Compound; Symmetry; Method; Remark; Result
ordered Ga0.2Al0.8As; I-4, no. 82; ML-r2SCAN+rVV10; -; bulk modulus 77 GPa
Zr5CaLi2O12; P21/c, no. 14; ML-r2SCANh; without LO-TO splitting; top optical phonon 797 cm⁻¹